## (113)-oriented Nb₈In₃Bi₃W₄C₆ surface [Cmmm]
ML-r2SCAN results
surface energy: 1.1 J/m²

## Cu₂NiCr₃O₈ [R3̄m]
ML-r2SCAN+U results
bulk modulus: 191 GPa

## NiHf(LaO₃)₂ [R3̄]
ML-HSE06, on the structure from r2SCAN+U results
electronic permittivity: 4.5

## Al2GeTe [I-42d]
ML-r2SCAN+rVV10, quasi-harmonic to first order results
mean linear thermal expansion at 300 K by r2SCAN: 6 10⁻⁶/K

## amorphous Al0.8Hf0.2O1.2 on GaN
ML-r2SCAN with hybrid band edges results
remark: a learned potential made the glass; this method failed a lab check
electron barrier: 2.3 eV

## a-Al₁₆Ge₁₈S₂₅Se₄₁
ML-r2SCAN+D3 results
remark: a learned potential made the glass
predicted gap without tail states: 2.0 eV

## Y₂Si₂O₇ (110)/rhombohedral Ga₂O₃ (0001) heterojunction
ML-r2SCAN+rVV10 with HSE06 band edges results
valence offset (film less substrate): -0.1 eV

## (101̄1)-oriented Ta₂WS₆ surface [P6₃/mcm]
ML-r2SCAN results
work function: 5.3 eV